Estimated by a model fitted to DFT

Im-3m W(111) on Pm-3n Nb3Au(111) / estimated r2SCAN+rVV10 / interface separation energy: 6.27 J m⁻²